* tetragonal Zn4IrSc5 (P4/mmm, No. 123): ML-r2SCAN volume-normalised absorption cross-section of a small spherical particle in water over 700–1350 nm 7.70 μm²/μm³
* orthorhombic Ag7Cu8BeCa21 (Pmm2, No. 25): ML-r2SCAN vibrational free energy at 1000 K -470 meV atom⁻¹
* CaTiO3(010) deposited on As2Te3(001): ML-r2SCAN+rVV10 potential step due to the interface dipole -0.29 eV
* tetragonal Rh2TaTi5 (I4/mmm, No. 139): ML-r2SCAN imaginary part of the interband dielectric function at 3 eV 16.4